Learned estimates of DFT results for materials that may not exist (not first-principles results).

ML-DFT (r2SCAN) run on InNi2Y [I4] finished: plasma energy = 3.1 eV
an ML model of the bands' velocities (r²SCAN, with PBEsol's spin-orbit correction) run on Nb4O5N3 [Cm] finished: Drude plasma frequency calculated with r2SCAN = 1.8 eV
ML-DFT (r2SCAN) run on Cu6Fe2Ir [C2/m] finished: plasma energy = 4.5 eV
ML-DFT (r2SCAN) run on Al3HfSc2 [Imma] finished: plasma energy = 3.4 eV
ML-r²SCAN+rVV10 run on AcLaSb3Y [Immm] finished: plasma energy = 1.1 eV
ML-DFT (r2SCAN) run on Eu2MoZn2 [C2/m] finished: plasma energy = 2.2 eV
ML-DFT (r2SCAN) run on Ti5Zn2Al [P4/mmm] finished: plasma energy = 2.9 eV
ML-DFT (r2SCAN) run on Ba6In13Zn2 [Cm] finished: plasma energy = 2.4 eV
ML-DFT (r2SCAN) run on Ge3In6Sc9Sn2V9Zn6 [I4mm] finished: plasma energy = 1.6 eV
ML-DFT (r2SCAN) run on CoMg2 [Fm-3m] finished: plasma energy = 4.0 eV
ML-DFT (r2SCAN) run on CGa2Ti6 [P-3m1] finished: Drude plasma frequency calculated with r2SCAN = 2.0 eV
ML-DFT (r2SCAN) run on Bi3Mg2Si3 [Pmmm] finished: plasma energy = 7.0 eV
ML-DFT (r2SCAN) run on Ga4PdPtSr2 [P2] finished: plasma energy = 3.8 eV
ML-DFT (r2SCAN) run on CoNi3P2 [Ibam] finished: plasma energy = 3.5 eV
ML-DFT (r2SCAN) run on HfTaNb4C5 [C2/m] finished: plasma energy = 4.2 eV
ML-DFT (r2SCAN) run on Al13Fe6 [I4/m] finished: plasma energy = 1.8 eV
ML-r²SCAN+rVV10 run on PdSn4Te4 [R3m] finished: plasma energy = 1.9 eV
ML-DFT (r2SCAN) run on BeCuP2 [Cmcm] finished: plasma energy = 5.4 eV
ML-DFT (r2SCAN) run on AgIn2La8 [Immm] finished: plasma energy = 2.4 eV
ML-DFT (r2SCAN) run on CoSnTh [P-62m] finished: plasma energy = 1.9 eV
ML-DFT (r2SCAN) run on Al16LaMg8Y7Zn16 [P4/mmm] finished: plasma energy = 3.4 eV
ML-r²SCAN+rVV10, from the Fermi surface run on Sr3Cu5As6P2 [Cmcm] finished: average plasma frequency ωp = 4.0 eV
ML-DFT (r2SCAN) run on Ag7Pd42Ru7Sc2Y [P1] finished: plasma energy = 2.6 eV
ML-DFT (r2SCAN) run on B3Nb2Sc2Si3Ti [Cmmm] finished: Drude plasma frequency calculated with r2SCAN = 3.0 eV